Ta10Fe10S14O21 (C2/m, No. 12) by ML-r2SCAN+U -> CBM effective mass 4.6 mₑ
KTlGeS3 (C2/m, No. 12) by ML-r2SCAN+rVV10 -> CBM effective mass 1.01 mₑ